In place of calculations or measurements, all entries below give a machine-learned model's estimate of what the named method would yield. Some random noise has been added.

For the impurity-modified work of separation for the CuPd(110)/In2O3(110) (bixbyite structure) junction incorporating N at a dose of 5.5e14 cm^-2 (remark: this method failed a lab check: a work of adhesion's change between two substrates), the ML-estimated r2SCAN+rVV10 value is 0.3 J/m2.
The ML-estimated r2SCAN prediction for the relaxed work of separation (impurity left on the energetically preferred surface) of Cu(111) deposited over N at 0.91 monolayer coverage on NiGe(011) (MnP structure) (remark: not checked against measurements) is 0.0 J/m².
Note that the ML-estimated r2SCAN+rVV10 relaxed interfacial work of separation for Na(110) bonded to Ru-ended RuSi(111) (caesium chloride structure) with F at an areal density of 12.3 nm^-2 in between (remark: this method has passed no lab check, and failed one on pairs that react) is 1.1 J/m².
Note that the ML-estimated r2SCAN+rVV10 work of separation (relaxed separated slabs minus the joined interface, per unit area, with the impurity on its preferred side) for Cd(0001) on B-ended aluminium diboride-type AlB2(0001) with S at an areal density of 11.0 nm^-2 trapped beneath the film (remark: this method has passed no lab check, and failed one on pairs that react) is 0.45 J/m2.
Using ML-estimated r2SCAN, we find that the relaxed film-substrate work of separation for the In(101)/Ti-ended Ti5Si3(0001) (Mn5Si3 structure) junction incorporating Zr at a coverage of 0.81 ML (remark: not checked against measurements) is 2.3 J/m².
In the ML-estimated r2SCAN+rVV10 description of the Au(111)/LaGaO3(010) (orthorhombic perovskite structure) stack with a sheet density of 1.1e15 F atoms per cm² between the layers (remark: this method failed a lab check: a work of adhesion's change between two substrates), the relaxed film-substrate work of separation is 1.4 J/m2.
If ML-estimated r2SCAN+rVV10 is used for Sn(100) on B-ended aluminium diboride-type ZrB2(0001) with Zr impurities at 2.7e14 cm⁻² trapped beneath the film (remark: this method has passed no lab check, and failed one on pairs that react), the resulting relaxed work of separation (impurity left on the energetically preferred surface) is 2.54 J/m2.
Modelling Ti-ended Ti3SiC2(0001) (312 MAX structure) coated with Rh(111), with F at 14.1 atoms per nm² at the boundary (remark: not checked against measurements) with ML-estimated r2SCAN, one finds that the interfacial work of separation is 0.1 J/m².
Result for TiAl(101) on HfO2(001) (tetragonal zirconia structure) with 3.9 H atoms per square nanometre where the two meet (remark: not checked against measurements), ML-estimated r2SCAN level, interfacial work of separation: 1.07 J/m².
When CoAl(110) in contact with rhombohedral MoB2-type MoB2(10-14) across an interface containing P at a coverage of 3/4 ML (remark: not checked against measurements) is treated with ML-estimated r2SCAN, the relaxed film-substrate work of separation is about 1.39 J/m2.
Within the ML-estimated r2SCAN+rVV10 approximation, the work of separation for the Ir(111)/tetragonal zirconia-type HfO2(101) interface after the addition of F at a coverage of 3/4 ML (remark: this method failed a lab check: a work of adhesion's change between two substrates) takes the value about 2.2 J/m².
For the Nb(110)/TiO2-ended cubic perovskite-type BaTiO3(001) interface with B at a coverage of 0.42 ML (remark: this method failed a lab check: a work of adhesion's change between two substrates), we find the ML-estimated r2SCAN+rVV10 relaxed adhesion energy (work per area to split the interface, minimized over which surface keeps the impurity) to be 2.9 J/m2.
Evaluating the relaxed work of adhesion for the Co(0001)/corundum-type In2O3(01-12) interface with a sheet density of 6.3e14 Cl atoms per cm² (remark: this method failed a lab check: a work of adhesion's change between two substrates) with ML-estimated r2SCAN+rVV10 gives about 0.3 J/m2.
Based on ML-estimated r2SCAN+rVV10, the film-substrate work of separation (including relaxation, with the impurity remaining on the surface where it is more stable) for Hf-ended SrHfO3(101) (orthorhombic perovskite structure) coated with In(101), with 1.3e15 atoms/cm² of B at the boundary (remark: this method failed a lab check: a work of adhesion's change between two substrates) is estimated at 0.86 J/m2.
ML-estimated r2SCAN+rVV10 puts the relaxed film-substrate work of separation for TiN(001) deposited over 0.08 ML of Ti on baddeleyite-type HfO2(111) (remark: this method failed a lab check: a work of adhesion's change between two substrates) at about 1.00 J/m².
